Estimated by a model fitted to DFT

compound  space group  system  theory  result
θ-Al2O3  C2/m  Mo on Al's site next to Nb on Al's site  ML-estimated HSE06  complex binding energy (positive = bound) for Mo_Al⁺¹ + Nb_Al⁺¹ → (Mo_Al-Nb_Al)⁺² -0.15 eV
zinc-blende CdTe  F-43m  Ti on Cd's site next to Zr on Cd's site  estimated HSE06  complex binding energy (positive = bound) for p-type limit, EF = Ev -0.99 eV
hexagonal germanium oxide  -  Be_i–W_Ge complex  ML-HSE06  complex binding energy (positive = bound) for neutral defects 0.87 eV
rhombohedral lanthanum aluminum oxide  -  H_i–Y_La complex  ML-HSE06  complex binding energy (positive = bound) for neutral defects 0.15 eV
diamond cubic silicon  -  Be_Si–Al_Si complex  surrogate HSE06  complex binding energy (positive = bound) for Al_Si⁻¹ + Be_Si⁻² + h⁺ → (Al_Si-Be_Si)⁻² -0.16 eV
bixbyite indium sesquioxide  No. 206  N_i–Mo_In complex  ML-estimated HSE06  complex binding energy (positive = bound) for neutral defects 1.88 eV
monoclinic HfO2  P21/c  La on Hf's site next to interstitial vanadium (V, which isn't a vacancy)  ML-predicted HSE06  complex binding energy (positive = bound) for neutral defects 3.84 eV
monoclinic gallia  -  P_Ga–Al_Ga complex  estimated HSE06  complex binding energy (positive = bound) for Al_Ga⁰ + P_Ga⁰ → (Al_Ga-P_Ga)⁰ 0.04 eV
wurtzite gallium(III) nitride  -  Lu_Ga–B_Ga complex  ML-HSE06  complex binding energy (positive = bound) for B_Ga⁰ + Lu_Ga⁰ → (B_Ga-Lu_Ga)⁰ 0.3 eV
wurtzite aluminum nitride  No. 186  Mn_Al–Mg_Al complex  surrogate HSE06  complex binding energy (positive = bound) for neutral defects 1.33 eV
2H-molybdenum(IV) sulfide  No. 194  Vac_S–La_Mo complex  estimated HSE06  complex binding energy (positive = bound) for La_Mo⁰ + Vac_S⁰ → (La_Mo-Vac_S)⁰ 1.19 eV
4H-silicon carbide  -  Ge_Si–Bi_Si complex  estimated HSE06  complex binding energy (positive = bound) for n-type limit, EF = Ec -0.09 eV